Surrogate-model predictions

{"compound": "tetragonal SrGa4(112)/rock-salt neodymium monosulfide (100) interface", "method": "estimated r2SCAN+rVV10", "work of separation [J/m²]": 1.06}
{"compound": "hexagonal hafnium(0001)/tetragonal dimolybdenum boride (101) interface", "method": "estimated r2SCAN+rVV10", "work of separation [J/m²]": 5.03}
{"compound": "orthorhombic YGe(010)/cubic germanium(110) interface", "method": "estimated r2SCAN+rVV10", "remark": "this method failed a lab check: work of separation", "work of separation [J/m²]": 1.99}
{"compound": "orthorhombic barium metasilicate (001)/rhombohedral magnesium cyanamide (11-20) interface", "method": "estimated r2SCAN+rVV10", "work of separation [J/m²]": 0.9}